Q: What does ML-r²SCAN give for Cu11Zn (P2/m)?
A: The plasma frequency ωp is 8.3 eV.